Machine-learning estimates, not calculations

At the ML-predicted r2SCAN+rVV10 level, a film of titanium aluminide (101) on yttrium orthoaluminate (010) (remark: this method failed a lab check: a work of adhesion's change between two substrates) shows a work of separation of 2.6 J/m². At the ML-predicted r2SCAN+rVV10 level, strontium(0001) on top of manganese arsenide (10-11) shows a work of separation of 1.9 J/m². According to ML-predicted r2SCAN+rVV10, indium antimonide (100) on top of iron(II) fluoride (001) has a work of separation of 0.9 J/m². According to ML-predicted r2SCAN+rVV10, Hf₃Te₂(001) on top of FeCo(110) has a work of separation of 1 J/m². According to ML-predicted r2SCAN+rVV10, iridium(100) on top of copper diselenide (101) has a work of separation of 3.1 J/m². At the ML-predicted r2SCAN+rVV10 level, Cu₂SnTe₃(010) on top of KSmS₂(10-14) (remark: this method failed a lab check: work of separation) shows a work of separation of 0.4 J/m². According to ML-predicted r2SCAN+rVV10, dinickel boride (101) on top of nickel monoboride (110) has a work of separation of 4.2 J/m². At the ML-predicted r2SCAN+rVV10 level, P42/nmc HfO2(001) on Fm-3m GeTe(110) shows a work of separation of 0.4 J/m². According to ML-predicted r2SCAN+rVV10, NdPt₂(110) on top of iridium oxide (101) has a work of separation of 3.5 J/m². According to ML-predicted r2SCAN+rVV10, Fm-3m Pt(100) on Pm-3m SrMg(100) has a work of separation of 4.4 J/m². According to ML-predicted r2SCAN+rVV10, Ti₂AlN(0001) on top of dizirconium silicide (101) has a work of separation of 3.6 J/m². According to ML-predicted r2SCAN+rVV10, TiRu(100) on top of titanium aluminum carbide 312 (0001) has a work of separation of 5 J/m². According to ML-predicted r2SCAN+rVV10, AuSn(0001) on top of GST(0001) (remark: this method failed a lab check: work of separation) has a work of separation of 1 J/m². According to ML-predicted r2SCAN+rVV10, trinickel boride (010) on top of dicobalt boride (101) has a work of separation of 4.9 J/m². At the ML-predicted r2SCAN+rVV10 level, molybdenum mononitride (10-10) on top of hafnium tritelluride (001) shows a work of separation of 1.2 J/m². At the ML-predicted r2SCAN+rVV10 level, a film of gold(001) on Ti-terminated titanium diboride (0001) (remark: this method has passed no lab check, and failed one on pairs that react) shows a work of separation of 4.4 J/m².